{"formula": "amorphous W–Fe–B (82 at.% W, 11 at.% Fe and 7 at.% B)", "xc": "ML-r2SCAN meta-GGA", "remark": "a learned potential made the glass", "density (d) [g/cm3]": 16.65}
{"formula": "amorphous scandium tantalum oxide (Ta/(Sc+Ta) = 0.11)", "xc": "ML-r2SCAN+rVV10", "remark": "a learned potential made the glass", "density (d) [g/cm3]": 4.54}
{"formula": "amorphous InTeZnWOx (In:Te:Zn:W = 42:41:11:6)", "xc": "ML-r2SCAN+rVV10", "remark": "a learned potential made the glass", "density (d) [g/cm3]": 6.13}
{"formula": "amorphous TaScHfOx (Ta:Sc:Hf = 47:34:19)", "xc": "ML-r2SCAN+rVV10", "remark": "a learned potential made the glass", "density (d) [g/cm3]": 7.15}
{"formula": "amorphous In–Ge–Te–Se (12 at.% In, 15 at.% Ge, 39 at.% Te and 34 at.% Se)", "xc": "ML-r2SCAN+rVV10", "remark": "a learned potential made the glass", "density (d) [g/cm3]": 5.22}
{"formula": "amorphous Nb–Fe–Pb (75 at.% Nb, 14 at.% Fe and 11 at.% Pb)", "xc": "ML-r2SCAN meta-GGA", "remark": "a learned potential made the glass", "density (d) [g/cm3]": 8.81}
{"formula": "amorphous Hf-Al-O-N (cation ratio Hf:Al = 81:19, N/(N+O) = 0.5)", "xc": "ML-r2SCAN+rVV10", "remark": "a learned potential made the glass", "density (d) [g/cm3]": 9.11}
{"formula": "amorphous Si53La47 oxynitride with 12% N", "xc": "ML-r2SCAN+rVV10", "remark": "a learned potential made the glass", "density (d) [g/cm3]": 4.65}
{"formula": "amorphous Ti44Si43Nb13 oxide", "xc": "ML-r2SCAN+rVV10", "remark": "a learned potential made the glass", "density (d) [g/cm3]": 3.12}
{"formula": "amorphous Ge35Sb14Se32Sc19", "xc": "ML-r2SCAN+rVV10", "remark": "a learned potential made the glass", "density (d) [g/cm3]": 4.86}
{"formula": "amorphous Mo44Hf40Nb16 oxide", "xc": "ML-r2SCAN+rVV10", "remark": "a learned potential made the glass", "density (d) [g/cm3]": 6.08}
{"formula": "amorphous NbTaLaOx (Nb:Ta:La = 60:27:13)", "xc": "ML-r2SCAN+rVV10", "remark": "a learned potential made the glass", "density (d) [g/cm3]": 5.44}